Machine-learning estimates, not calculations

Pm-3m Pd3Sn(111) on I41/amd YSi2(001) by estimated r²SCAN+rVV10 -> work of interfacial separation 2.71 J m⁻²
titanium aluminum carbide 312 (0001) deposited on BaAgP(0001) by estimated r²SCAN+rVV10 (remark: this method failed a lab check: work of separation) -> work of interfacial separation 0.85 J m⁻²
nickel monosilicide (001) deposited on aluminum(111) by estimated r²SCAN+rVV10 -> work of interfacial separation 2.29 J m⁻²
Pt₂B(0001) deposited on dinickel silicide (001) by estimated r²SCAN+rVV10 -> work of interfacial separation 3.86 J m⁻²